Neural-network predictions for real and hypothetical materials (not calculations).

1. Sc₃Ta₂Al₂Fe₆Cu₂ (P3m1, trigonal): ML-r²SCAN maximum atomic magnetic moment μ_max 2.42 μ_B
2. VPt₁₂Ga₃ (P4/mmm, tetragonal): ML-r²SCAN maximum atomic magnetic moment μ_max 1.24 μ_B
3. Sr₂ZrMoS₃O₃ (P1̄, triclinic): ML-r²SCAN+U maximum atomic magnetic moment μ_max 1.21 μ_B
4. Cu2NSF5 (Cc): ML-r²SCAN+rVV10 maximum atomic magnetic moment μ_max 0.61 μ_B
5. Ba₁₅La₈FeRh₂Au₁₂ (Amm2, orthorhombic): ML-r²SCAN maximum atomic magnetic moment μ_max 2.65 μ_B
6. CoIr₂Zn (P6̄m2, hexagonal): ML-r²SCAN maximum atomic magnetic moment μ_max 2.12 μ_B
7. Pu₂MoS₆ (P2/m, monoclinic): ML-r²SCAN+U maximum atomic magnetic moment μ_max 4.5 μ_B
8. Al35CoN36 (Cm): ML-r²SCAN maximum atomic magnetic moment μ_max 2.40 μ_B